Machine-learning estimates, not calculations

Within surrogate r²SCAN, vacancy-mediated Y diffusion on the Zn sublattice in zinc blende ZnTe (1- charge state) is found to have a migration barrier of 1.49 eV.

Within ML-estimated HSE06, Ga$_\text{Hf}$–C$_\text{O}$ in zircon-type HfSiO$_4$ is found to have a binding energy (positive if they attract) (C_O(0) + Ga_Hf(-1) → C_O–Ga_Hf(-1)) of 0.92 eV.